the crystalline YPtSc₂/a-HfO₂ interface was studied in ML-r²SCAN (remark: a learned potential made the glass; this method failed a lab check), where its eWF equals 3.36 eV.
Within ML-r²SCAN+rVV10, Pd₅B₂ (100)/Te (101̄0) (remark: this method failed a lab check) is found to have a work of separation of 1.80 J/m2.
Within ML-r²SCAN, tetragonal Cu₃VSe₄S₃ (P4/ncc) is found to have an estimated band gap of 0.11 eV.
Ag and Cu on each other's sites in cubic Ag₂Cu (Fd3̄m) (charge: 0) was studied in ML-r²SCAN, where its ΔE for site exchange of a nearby atom pair equals 0.01 eV.